Provenance: each value below was estimated by a machine-learned model emulating the named method, and none was calculated or measured. Some random noise has been added.

With ML-predicted HSE, the binding energy for neutral pair from neutral constituents (positive if bound) for P on Si's site next to interstitial Zn in zinc-blende SiGe (F-43m, an ordered alloy) is 0.6 eV.
For a system consisting of Ag(111)/LaGaO₃(010) with 11.0 atoms/nm² of Cl between film and substrate (remark: not checked against measurements), the ML-predicted r²SCAN relaxed work of separation (cost per unit area of detaching the film, with the impurity on the more favourable face) is 0.9 J/m^2.
As for substitutional C placed at the Ir-on-Ge(001) interface (remark: an idealized interface), the energy of segregation (dopant at the optimal interface site minus dopant in the semiconductor) with ML-predicted r²SCAN comes out at about -0.42 eV.
Property: work of separation (relaxed, with the impurity staying on whichever surface gives the lower energy); system: an overlayer of Cu(001) on YOF(0001) with 2.7 atoms/nm² of B at the buried interface (remark: not checked against measurements); ML-predicted r²SCAN value: 0.46 J/m^2.
As for the NbIr/Si(110) interface with the P_Si substitutional defect (remark: an idealized interface), the best-site segregation energy with ML-predicted r²SCAN comes out at -0.7 eV.
For Na at an interstitial site next to Pd at an interstitial site (Na_i–Pd_i) in zinc-blende Si0.5Ge0.5 (ordered alloy structure), the association energy (positive means attraction) for neutral defects expected from ML-predicted HSE is 1.0 eV.
